- MgV2O6·2H2O (#12): ML-r²SCAN predicted band gap 3.3 eV
- Im-3 IrAs3(110) on I-42d CuAlSe2(101), fit 2: ML-r2SCAN+rVV10 with HSE06 band edges valence offset (film less substrate) 1.4 eV
- PdAu2Zn5(107) surface (#139): ML-r²SCAN surface energy 1.0 J/m2
- Cu2WS7 (#4): ML-HSE06 predicted band gap 2.1 eV
- a-Si16.7Ba16.3Ta4.9O62: ML-r2SCAN+rVV10 (remark: a learned potential made the glass) formation energy -3.2 eV/atom
- SrSn0.5Hf0.5O3/PbSnO3, (001) orientation, at the in-plane lattice constant of PrScO3: an ML model of a dielectric-dependent hybrid with spin–orbit coupling (remark: this method failed a lab check) hole barrier from the first layer into the second -1.2 eV
- Mg (0001)/Hf-ended HfB2 (0001) interface: ML-r2SCAN+rVV10 (remark: this method failed a lab check) work of separation 2.7 J/m²
- LiAuSnS3(110) surface (#9): ML-r²SCAN surface energy 0.3 J/m2
- Cd0.8125Mg0.1875Se/Al0.75Ga0.25As0.625Sb0.375 on GaSb(001): ML-HSE06 with spin–orbit coupling (remark: this method failed a lab check) electron barrier from the first layer into the second 0.7 eV
- ErAs/Si (111) Schottky contact: ML-r2SCAN with HSE06 band edges (remark: this method failed a lab check; 4f levels left out) electron barrier 0.4 eV
- AcHo2ZnGaO7 (R3m): ML-r2SCAN, quasi-harmonic to first order mean linear thermal expansion at 300 K by r2SCAN 7 10⁻⁶/K
- Cu2USe2S(100) surface (#36), from the bulk band edges: ML-HSE06 ionization energy 5.7 eV
- amorphous Ge53Mg47 oxynitride with 5% N: ML-r²SCAN (remark: a learned potential made the glass) formation energy -2.4 eV/atom
- a-B15Ti9.9Si9.5Ba2.2O63.4: ML-r2SCAN+rVV10 (remark: a learned potential made the glass) Young's modulus 53 GPa
- ReFeNi2(112) surface (#123): ML-r²SCAN surface energy 2.5 J/m2
- Hg2Pt3SnS6 (#164), v(Sn) migration, path: the easiest: ML-r2SCAN on a learned potential's paths migration barrier 1.8 eV